Output of a DFT surrogate.

Calculations on S on Ta's site in Cs3Ta3SiGe2S15 (P1) (in the growth that favours it most) with ML-r2SCAN+rVV10 with HSE06 band edges (remark: further charges may be stable) yield a formation energy with Fermi level in mid gap of 1.58 eV.
With ML-r2SCAN with HSE06 band edges, we obtain for the P(O) defect in ordered Ga1.75Al0.25O3 (P-1) (under the most favorable growth conditions for the defect) (remark: further charges may be stable) a formation energy with Fermi level in mid gap of 3.24 eV.
Calculations on the Vac(S) defect in La10S19 (P4_2/n) (under the most favorable growth conditions for the defect) with ML-r2SCAN+rVV10 with HSE06 band edges (remark: further charges may be stable) yield a formation energy with Fermi level in mid gap of 0.46 eV.
With an ML model of the study of a defect (r2SCAN, against HSE06's band edges), we obtain for Al on Bi's site in CaBi2Ta2O9 (Cmc21) (remark: further charges may be stable) a defect's formation energy in mid-gap, under the growth that favours it of 1.88 eV.
With an ML model of the study of a defect (r2SCAN, against HSE06's band edges), we obtain for the O(i) defect in Ti4Mg3BaO12 (I4mm) (remark: further charges may be stable) a defect's formation energy in mid-gap, under the growth that favours it of 2.62 eV.
Calculations on the Vac(Al) defect in ordered Ga0.875Al0.125N (F-43m) (under the most favorable growth conditions for the defect) with ML-r2SCAN+rVV10 with HSE06 band edges (remark: further charges may be stable) yield a formation energy with Fermi level in mid gap of 7.45 eV.
With ML-r2SCAN with HSE06 band edges, we obtain for the Li(Zn) defect in GaZnCuSe3 (Cm) (under the most favorable growth conditions for the defect) (remark: further charges may be stable) a formation energy with Fermi level in mid gap of -0.06 eV.
Calculations on Te vacancy in Rb2Al2TeS3 (C2) (in the growth that favours it most) with ML-r2SCAN with HSE06 band edges (remark: further charges may be stable) yield a formation energy with Fermi level in mid gap of 1.49 eV.
With an ML model of the study of a defect (r2SCAN+rVV10, against HSE06's band edges), we obtain for the B(i) defect in SnIn5Sb3Te (P1) (remark: further charges may be stable) a defect's formation energy in mid-gap, under the growth that favours it of 3.42 eV.
With ML-r2SCAN with HSE06 band edges, we obtain for the P(As) defect in ordered AlSb0.125As0.875 (F-43m) (under the most favorable growth conditions for the defect) (remark: further charges may be stable) a formation energy with Fermi level in mid gap of 0.06 eV.
Calculations on the Ag(Li) defect in alpha-AlLiSi2O6 (under the most favorable growth conditions for the defect) with ML-r2SCAN with HSE06 band edges (remark: further charges may be stable) yield a formation energy with Fermi level in mid gap of 1.03 eV.
With an ML model of the study of a defect (r2SCAN+rVV10, against HSE06's band edges), we obtain for the P(S) defect in GaInCuAgS4 (I-4) (remark: further charges may be stable) a defect's formation energy in mid-gap, under the growth that favours it of 1.09 eV.
Calculations on the Fe(Ga) defect in Ga2MgCuSi3BN8 (Pc) with an ML model of the study of a defect (r2SCAN, against HSE06's band edges) (remark: further charges may be stable) yield a defect's formation energy in mid-gap, under the growth that favours it of 0.15 eV.
With ML-r2SCAN with HSE06 band edges, we obtain for the Va(O) defect in VTiAgO5 (Cc) (under the most favorable growth conditions for the defect) (remark: further charges may be stable) a formation energy with Fermi level in mid gap of 1.40 eV.
With ML-r2SCAN with HSE06 band edges, we obtain for Pt on Te's site in BaGeTeO6 (P312) (in the growth that favours it most) (remark: further charges may be stable) a formation energy with Fermi level in mid gap of 3.37 eV.
With ML-r2SCAN with HSE06 band edges, we obtain for the Li(Cd) defect in GaCdPS (R3m) (under the most favorable growth conditions for the defect) (remark: further charges may be stable) a formation energy with Fermi level in mid gap of 0.38 eV.